Approximate values from a learned model for known or invented materials (not simulated directly)

Task: estimate the ML-DFT-r2SCAN result for monoclinic InSn$_{5}$BiAs$_{5}$Se$_{6}$S$_{6}$ (C2/m, monoclinic).
Answer: mean sound speed 2.1 km/s

Task: estimate the ML-DFT-r2SCAN result for Li2C12H12 (Fm-3).
Answer: mean sound speed 2.8 km/s

Task: estimate the ML-DFT-r2SCAN result for NpMn2N2 (I4/mmm).
Answer: mean sound speed 3.2 km/s

Task: estimate the ML-r2SCAN+rVV10 result for orthorhombic Al$_{2}$Te$_{5}$Se$_{3}$ (Cmc2$_{1}$, orthorhombic).
Answer: mean sound speed 1.6 km/s